Formula; Theory; Remark; W_sep [J/m²]
SnSe (010) (Cmcm) on InGaZnO₄ (112̄0); ML-r²SCAN+rVV10; this method failed a lab check; 0.78
MgAl₂O₄ (111) on RbHoSe₂ (0001), fit 2; ML-r²SCAN+rVV10; this method failed a lab check; 1.50
Sr₂Ru₃O₁₀ (110) on bcc W (110); ML-r²SCAN+rVV10; this method failed a lab check; 5.00
P4/mmm FePt(101) on P-3m1 CaI2(0001); ML-r²SCAN+rVV10; this method failed a lab check; 0.38